Estimates for ideal, clean interfaces

At the surrogate r²SCAN+rVV10 level, R-3m Bi(0001) on I4/mmm TiGa3(001) shows a separation work of 1.1 J m⁻².

At the surrogate r²SCAN+rVV10 level, the Fd$\bar{3}$m SrPd$_{2}$(111)/R$\bar{3}$c LaAlO$_{3}$(0001) interface (remark: this method failed a lab check: work of separation) shows a separation work of 1.4 J m⁻².

At the surrogate r²SCAN+rVV10 level, the Fm$\bar{3}$m CdF$_{2}$(111)/P$\bar{3}$m1 BaMg$_{2}$P$_{2}$(0001) interface shows a separation work of 1 J m⁻².

According to surrogate r²SCAN+rVV10, the P4$_{2}$/mnm CrO$_{2}$(101)/Pnma PbCl$_{2}$(001) interface (remark: this method failed a lab check: work of separation) has a separation work of 0.6 J m⁻².